Values estimated by a neural network for materials that may not exist (not first-principles results).

We ran ML-r²SCAN on Ni2SnOs3Rh4 (space group #11) and found that its interband ε2 (3 eV) is 20.7.